formula  functional  remark  ideal work of separation (W_sep) [J m⁻²]
I41/a SrZnF4(001) on P2/c GdTaO4(001)  ML-r2SCAN+rVV10  this method failed a lab check  1.70
Pm-3m Sc3InN(100) on I-42d CuInSe2(110)  ML-r2SCAN+rVV10  this method failed a lab check  1.92
I4/mcm Hf2Si(211) on Pm-3m NbO(100)  ML-r2SCAN+rVV10  this method failed a lab check  3.73
SnO2 (100) (P42/mnm) on Ta3AlC2 (0001) (P63/mmc)  ML-r2SCAN+rVV10  this method failed a lab check  4.63
Ti3O (10-10) (P-31c) on TiSb2 (110) (I4/mcm)  ML-r2SCAN+rVV10  this method failed a lab check  3.00
Pm-3m CsAu(100) on P-3m1 Mg3Sb2(10-11)  ML-r2SCAN+rVV10  this method failed a lab check  0.78
Bi2Al4O9 (100) (Pbam) on Cr (111) (Im-3m)  ML-r2SCAN+rVV10  this method failed a lab check  2.55
GaAs (111)B (F-43m) on LiPd (0001) (P-6m2)  ML-r2SCAN+rVV10  this method failed a lab check  2.30